Bi2 Cl9 Rb3 is described by an ML-estimated highest Raman-active frequency of 321 cm^-1.